# Output of a DFT surrogate for real and hypothetical materials (not calculations)

Task: estimate the ML-r²SCAN result for LiFr2Mg2F7 (I4/mmm).
Answer: effective mass of electrons in the (001) plane 0.46 m_0

Task: estimate the ML-r2SCAN+rVV10 result for Ga(ClO3)3 (R-3).
Answer: effective mass of electrons in the (001) plane 1.21 m_0

Q: What does ML-r2SCAN+rVV10 give for K8Bi4H2O (I4/mmm)?
A: The effective mass of electrons in the (001) plane is 0.34 m_0.

Task: estimate the ML-r2SCAN+rVV10 result for NaLaSe2 (R-3m).
Answer: effective mass of electrons in the (001) plane 0.54 m_0

Task: estimate the ML-r²SCAN result for CsTlO2 (I41/amd).
Answer: effective mass of electrons in the (001) plane 0.34 m_0

Task: estimate the ML-r²SCAN result for MgSrTi2O6 (R3).
Answer: effective mass of electrons in the (001) plane 4.2 m_0

Q: What does ML-r²SCAN give for KIrPdF6 (P42nm)?
A: The effective mass of electrons in the (001) plane is 21.2 m_0.

Task: estimate the ML-r2SCAN+rVV10 result for Tl3In5Se8 (P422).
Answer: effective mass of electrons in the (001) plane 0.38 m_0

Task: estimate the ML-r²SCAN result for Ag3BSe3 (R-3c).
Answer: effective mass of electrons in the (001) plane 0.253 m_0

Task: estimate the ML-r2SCAN+U result for SrMg2Se2SO12 (I-4).
Answer: effective mass of electrons in the (001) plane 0.62 m_0

Q: What does ML-r2SCAN+U give for PbMn2F6 (P-31m)?
A: The effective mass of electrons in the (001) plane is 0.61 m_0.

Task: estimate the ML-r²SCAN result for HoBi2O4Cl (P4/mmm).
Answer: effective mass of electrons in the (001) plane 0.239 m_0